Estimates, from a fitted model

Columns: ML-estimated lattice contribution to the thermal conductivity [W/m·K]; ML-estimated shear modulus [GPa]; ML-estimated linear coefficient of thermal expansion [10⁻⁶/K]
GdSnBi$_3$Se$_7$ is 0.65 21.3 13.8
CuMoS$_2$ is 2.26 46.1 10.0
W$_{0.59}$Mo$_{0.41}$B$_2$ (space group P6$_3$/mmc) is 42.1 213 4.7
MnNiSb$_6$ is 2.15 34.4 14.6
LaPd$_{0.168}$Ni$_{0.672}$Bi$_{2.04}$ is 1.24 28.1 15.0
AlNiTe$_2$ is 4.11 17.2 14.2
Ru$_5$Ce$_{1.7}$P$_{1.3}$ is 4.42 59 9.0
Li$_3$Sn$_2$Sb$_7$Te$_{14}$ is 0.57 17.5 21.7